| Crystal | Method | Density [g/cm3] |
|---|---|---|
| amorphous Se₀.₈₅Si₀.₁As₀.₀₅ | an ML model of a learned potential | 3.80 |
| amorphous Sr₀.₇₃Si₀.₂₂Sc₀.₀₅Ox | an ML model of a learned potential | 4.08 |